{"formula": "amorphous Ga38.2Ta3.8O40.6N17.4", "xc": "an ML model of a learned potential", "ρ [g/cm^3]": 4.90}